Estimates, from a fitted model

For each compound: ML-estimated energy gap [eV]; ML-estimated static dielectric constant; ML-estimated highest optical phonon frequency [cm⁻¹]; ML-estimated enthalpy of formation from the elements [eV/at.]
Si0.95Ga0.05, 1.0 11.9 530 -0.01
Mg0.215Fe0.7239Sc0.0381O (space group Fm-3m), 1.6 17.5 540 -1.9
Y2MnSe4, 2.1 12.7 230 -1.7
Na0.95Li0.05F, 10.9 5.4 300 -3.0
Cu2O0.88N0.12, 2.3 7.3 700 -0.48
V2PrHoO8, 3.4 11.9 900 -3.2
VAgCdS4, 1.4 10.8 450 -0.62
CsB2Au, 2.1 10.0 1200 -0.08
Zn5.17GaSn0.83O8, 3.0 9.5 650 -1.9
Sc1.02In0.98O3 (space group R-3c, No. 167), 4.4 16.5 650 -2.9
EuTb1.8Ho0.2O4, 2.3 17.0 580 -3.7
KGaS2, 3.7 8.5 390 -1.3
Na3NbS4, 3.0 11.1 430 -1.3
Rb0.05Li0.95ZnBO3, 3.4 8.2 1300 -2.4
Te3As1.5Sb0.5, 0.55 200 200 -0.06
Pr2BaTe4, 1.4 16.3 160 -1.8
AgCd2Se4Ti, 1.3 12.3 300 -0.70
TaMn2CrO6, 2.5 23.3 780 -2.5
Zr0.4Ti0.6SnSe3, 0.72 53 280 -1.0
Tb0.7Ce0.3ScO3, 3.4 22.2 680 -3.9
TeW2O6, 2.0 25.9 900 -1.8
GaN0.96As0.04, 2.9 10.0 690 -0.69
Ga2CdH15I3O22, 3.9 7.0 2600 -1.0
HgTeO4 (space group Pmn2_1, No. 31), 2.6 12.9 770 -0.9